Estimates for ideal, clean interfaces

Ce(001) on BaWO4(101) (scheelite structure) by ML-r2SCAN+rVV10 (remark: this method failed a lab check: a work of adhesion's change between two substrates) => W<sub>sep</sub> 0.81 J m-2
Pm-3n V3Sn(100) on R-3m CdCN2(01-12) by ML-r2SCAN+rVV10 (remark: this method failed a lab check: work of separation) => W<sub>sep</sub> 1.63 J m-2
hexagonal NbN(10-10)/hexagonal Zr<sub>5</sub>Ge<sub>3</sub>(10-10) junction by ML-r2SCAN+rVV10 => W<sub>sep</sub> 3.53 J m-2
Pm-3m MgPd(100) on Fm-3m Rb2Se(110) by ML-r2SCAN+rVV10 (remark: this method failed a lab check: work of separation) => W<sub>sep</sub> 1 J m-2